# Estimates from a network trained on simulations for materials that may not exist (not calculations)

titanium in copper at 450 K by ML-r2SCAN -> grain-boundary segregation free energy ΔG_seg -0.46 eV